# ML estimates for materials that may not exist (not first-principles results)

According to ML-r2SCAN with hybrid band edges, amorphous Ge0.6Nd0.4O1.8 on 4H-SiC (remark: a learned potential made the glass; this method failed a lab check; 4f levels left out) has an electron injection barrier of 0.28 eV. According to ML-r2SCAN+rVV10, glassy gallium indium silicon oxide (In/(Ga+In+Si) = 0.26, Si/(Ga+In+Si) = 0.1) (remark: a learned potential made the glass) has a mass density (ρ) of 5.38 g/cm³. According to ML-DFT-r2SCAN, a (0 0 1)-oriented Hf5(OH2)O8 surface [C2/m, No. 12] has an E_vac − E_VBM of 5.90 eV. At the ML-DFT-r2SCAN level, Pd6Cu7 [P63/mmc, No. 194] shows a plasma frequency ω_p of 4.84 eV. At the ML-DFT-r2SCAN level, a (1 0 0)-oriented Sr3LaHf2N6 surface [I41/amd, No. 141] shows a surface energy of 0.76 J/m². At the ML-DFT-r2SCAN level, a (10-10)-oriented TiSn2Pt2O10 surface [P3, No. 143] shows an E_vac − E_VBM of 6.73 eV. According to ML-r2SCAN+rVV10 with HSE06 band edges, monolayer WS2 on Tl(10-10) (remark: this method failed a lab check) has an n-type Schottky barrier height of 0.32 eV. According to ML-DFT-r2SCAN, a (1 0 0)-oriented Zn2SnSe4 surface [P-42m, No. 111] has a surface energy of 0.41 J/m². At the ML-DFT-r2SCAN level, W at infinite dilution in Ti [P63/mmc, No. 194] shows an enthalpy of dissolution of the solute from its elemental form of 0.75 eV. According to ML-DFT-r2SCAN, Sc6MnRu5 [Immm] has a bulk modulus of 134 GPa. According to ML-r2SCAN+rVV10 with HSE06 band edges, Pnma SrCO3(100) on P-3m1 HfS2(0001) has a VBO (SrCO3 relative to HfS2) of -0.31 eV. According to ML-DFT-r2SCAN, a crystalline HfAlN2/SiO2 gate stack (remark: a learned potential made the glass; this method failed a lab check) has an eWF of 3.41 eV. At the ML-r2SCAN+rVV10 level, glassy tin zinc gallium tantalum oxide (Zn/(Sn+Zn+Ga+Ta) = 0.39, Ga/(Sn+Zn+Ga+Ta) = 0.06, Ta/(Sn+Zn+Ga+Ta) = 0.06) (remark: a learned potential made the glass) shows a modulus of elasticity of 116 GPa. According to ML-r2SCAN+rVV10, C22H34Cu2I2F4Se4 [C2/m, No. 12] has a m_e* of 10.6 m0. At the ML-r2SCAN+rVV10 with HSE06 band edges level, rutile-type SiO2 (110) with a Cu (001) overlayer shows an n-type Schottky barrier height of 3.46 eV. According to ML-DFT-r2SCAN, a (0001)-oriented LaRu3Ge2 surface [P6/mmm, No. 191] has a work function Φ of 4.08 eV. At the ML-DFT-HSE06 level, RbVOCl4 [C2] shows an estimated VBM–CBM gap of 2.64 eV. At the ML-r2SCAN+rVV10 level, the (001) surface of Li2BaZrSe4 [I-42m] shows a surface energy of 0.50 J/m². At the ML-r2SCAN with HSE06 band edges level, Fe2CuGe2 on Ge(111) (remark: this method failed a lab check) shows an n-type Schottky barrier height of 0.58 eV. At the ML-DFT-HSE06 level, KBrF4 [I4/mcm, No. 140] shows an estimated VBM–CBM gap of 5.17 eV. According to ML-DFT-r2SCAN, the (210) surface of Fe64PtSi63 [Pm-3m] has a surface energy of 2.08 J/m². At the ML-r2SCAN+rVV10 with HSE06 band edges level, BeO (10−10) with an Au (001) overlayer shows an n-type Schottky barrier height of 5.81 eV. At the ML-r2SCAN+rVV10 with HSE06 band edges level, cubic CuI (111)A on cubic BP (110) shows a VBO (CuI relative to BP) of 0.04 eV. According to ML-RPBE, the (20-1) surface of WP2 [C2/m] has a NH3 adsorption energy (RPBE) of -0.56 eV. According to ML-DFT-r2SCAN, KSr4Sb3O12 [Im-3m, No. 229] has a m_e* of 0.39 m0. According to ML-r2SCAN+rVV10 on a learned potential's paths, La migration by the interstitial mechanism in LaNiBi [F-43m] (charge: 3, path: the easiest) has a migration barrier E_m of 1.05 eV. At the ML-r2SCAN+rVV10 level, bilayer CoI2 (remark: this method failed a lab check) shows an interfacial work of separation of 0.217 J/m². At the ML-r2SCAN with HSE06 band edges level, a silver-site vacancy in Ag3TiF7 [Cm, No. 8] (at the chemical potential limit most favorable to the defect) (remark: further charges may be stable) shows an energy of defect formation with the Fermi level at the gap centre of -0.13 eV. According to ML-r2SCAN with HSE06's shift, glassy niobium titanium zirconium oxide (Ti/(Nb+Ti+Zr) = 0.34, Zr/(Nb+Ti+Zr) = 0.24) (remark: a learned potential made the glass; this method failed a lab check) has an estimated Tauc-plot optical bandgap of 4.16 eV. At the ML-DFT-HSE06 level, the (1 -1 1) face of lishizhenite (ZnFe2(SO4)4·14H2O) (from the bulk band edges) shows an E_vac − E_VBM of 7.86 eV. According to an ML model of the study of adsorption in HSE06+D4 (starting from r2SCAN's structures), a (0001)-oriented Pa2ZrN3 surface [P-3m1, No. 164] has a ΔE_S* (HSE06+D4) of -3.39 eV. At the ML-DFT-r2SCAN level, a (1 5 1)-oriented NiPt5 surface [Cmmm, No. 65] shows a work function Φ of 5.36 eV.